Estimates, from a fitted model

ML-estimated direct gap [eV]:
Rb$_2$BiAgBr$_6$ = 2.64
CaSO$_3$ = 6.35
CaTa$_{1.5}$Nb$_{2.5}$O$_{11}$ = 4.05
cubic Cs$_2$AgBi(IF$_2$)$_2$ (Fm$\bar{3}$m) = 3.37
Ta0.68Hf0.5N0.5O1.32 = 1.64
SrCaGeO$_4$ = 5.90
EuErCuSe$_3$ = 1.71
Fe$_{0.24}$In$_{1.76}$O$_3$ = 2.98